Estimated by a model fitted to DFT

monoclinic ZrO2 (space group P21/c), (Mg_Zr + Y_Zr) complex; ML-predicted hybrid DFT (HSE06); binding energy (positive if they attract) (Mg_Zr(+1) + Y_Zr(-1) → Mg_Zr–Y_Zr(0)) 0.76 eV
monoclinic HfO2 (space group P21/c), C on Hf's site next to Si on Hf's site; ML-estimated hybrid DFT (HSE06) (remark: shallow levels aren't counted); transition level above valence band (+1/0) 0.96 eV
alpha-Al2O3 (space group R-3c), (Li_Al + Cl_i) complex; ML-predicted hybrid DFT (HSE06); binding energy (positive if they attract) (Li_Al(+1) + Cl_i(+2) → Li_Al–Cl_i(+3)) 1.37 eV
4H-SiC, (B_C + Mg_Si) complex; surrogate hybrid DFT (HSE06); binding energy (positive if they attract) (Fermi level at the conduction band's bottom) -1.76 eV